- Sr3ZnO4 [P63mc]: ML-r2SCAN isotropic average of the lattice thermal conductivity tensor at room temperature without isotopic disorder (phonon Boltzmann equation, r2SCAN meta-GGA) 5 W/m·K
- NaFe(SeO4)2 [C2/m], at 300 K: ML-r2SCAN+U lattice contribution to thermal conductivity in the isotopically pure limit 1.8 W/m·K
- Sr2Ca4Al3FePo6 [Pnma], at 300 K: ML-r2SCAN lattice contribution to thermal conductivity in the isotopically pure limit 1.0 W/m·K
- Sc3GaO6 [R-3], absolute temperature 300 K: ML-r2SCAN lattice contribution to thermal conductivity in the isotopically pure limit 13 W/m·K
- CrSnVO6 [P42nm], absolute temperature 300 K: ML-r2SCAN+U lattice contribution to thermal conductivity in the isotopically pure limit 8 W/m·K
- Li7CaRhAu7F34 [Pmmn], absolute temperature 300 K: ML-r2SCAN lattice contribution to thermal conductivity in the isotopically pure limit 1.4 W/m·K
- Sc2AlN3 [Pnma]: ML-r2SCAN isotropic average of the lattice thermal conductivity tensor at room temperature without isotopic disorder (phonon Boltzmann equation, r2SCAN meta-GGA) 14 W/m·K
- Li2GaBS4 [I-4], absolute temperature 300 K: ML-r2SCAN lattice contribution to thermal conductivity in the isotopically pure limit 12 W/m·K